Estimates, from a fitted model

Columns: ML-estimated average volume per atom [Å³]; ML-estimated melting point [kelvins]
As2Cs4MgS8 32 950
NbCoReO6 11.0 1600
Cl2F6PSe 18.5 300
Na7Co2S6 22 1100
Sr0.97Bi0.03Zn0.025Ti0.975O3 11.9 2200
TbSi12Ru4 (Im-3) 14.6 1700
Cu9I2Nb4O18 13.7 1400
HoCoB5S10 17.8 1100
AgF9I4KN 19.9 430
Cr4ErGa 15.2 1600
F11Hf2NaZn 13.8 1000
I6NiSe2 35 520
Mn3Cu0.59Pd0.41N0.92 12.3 1400
Ru3As 14.0 1600
H8C6NClS3 12.4 450
EuH4NO8Se2 11.8 730